Within ML-r²SCAN, Sr3Ca2P3H (R3) is found to have a static dielectric constant κ of 17. Within ML-r2SCANh, hexagonal Ti3Mg2O8 (P63mc, no. 186) is found to have a static dielectric constant κ of 34. monoclinic ordered Na0.125Li0.875MnGaF6 (Pc, no. 7) was studied in ML-r2SCAN+U and HSE06, where its static dielectric constant κ equals 8. Within ML-r2SCAN and r2SCAN+rVV10, orthorhombic Y8RaBa7S20 (Cmcm, no. 63) is found to have a static dielectric constant κ of 16. Within ML-r²SCAN, triclinic AsPN (P-1, no. 2) is found to have a static dielectric constant κ of 8. Within ML-r²SCAN, Rb2WO4 (C2/m) is found to have a static dielectric constant κ of 6.0. orthorhombic Sc2Ba2O5 (Ima2, no. 46) was studied in ML-r²SCAN, where its static dielectric constant κ equals 18. rhombohedral SnCoCs2Cl3F3 (R3m, no. 160) was studied in ML-r2SCAN+U and HSE06, where its static dielectric constant κ equals 11.